ML estimates for materials that may not exist:

- Sr2BeZnH8 [P-1]: ML-r2SCAN meta-GGA ε_elec from r2SCAN 3.7
- BaGeS3 [P21/c, no. 14]: ML-r2SCANh ion-clamped dielectric constant 4.6
- Cu3HfTe3I [R3m, no. 160]: ML-HSE06 hybrid DFT ion-clamped dielectric constant 7.0
- Na5LiB6O12 [C2, no. 5]: ML-r2SCAN0 ion-clamped dielectric constant 2.2
- Ba7Bi(AlO3)6 [C2/m]: ML-r2SCAN and HSE06 ion-clamped dielectric constant 3.4
- CsFeSe2 [C2/c]: ML-r2SCAN meta-GGA ε_elec from r2SCAN 5.3
- Ba3Sc2P4 [Pnma, no. 62]: ML-r2SCAN meta-GGA ion-clamped dielectric constant 7.7
- Mg2VO4 [Cm, no. 8]: ML-r2SCAN meta-GGA ion-clamped dielectric constant 4.5